Surrogate-model predictions

ferroelectric orthorhombic HfO₂, (Lu_{Hf} + Y_{Hf}) complex by surrogate HSE06 hybrid DFT (remark: shallow levels aren't counted) → transition level above valence band (+1/0) 0.48 eV